Surrogate-model predictions

YSi$_{2}$(101) (I4$_{1}$/amd) covered by TbMg(100) (Pm-3m) / ML-predicted r2SCAN+rVV10 / work of separation: 2.65 J/m²